According to ML-r²SCAN, TiGeRuAl [F-43m, no. 216] has a transverse elastic wave velocity v_t of 2.36 km/s.
At the ML-r²SCAN level, HfMn2Sn2 intermetallic [I4/mmm, no. 139] shows a transverse elastic wave velocity v_t of 1.81 km/s.
At the ML-r²SCAN level, La6Se2O2Ga [C2/m, no. 12] shows a transverse elastic wave velocity v_t of 2.30 km/s.
According to ML-r²SCAN, Sc3CuPt12 intermetallic [I-42d, no. 122] has a transverse elastic wave velocity v_t of 2.22 km/s.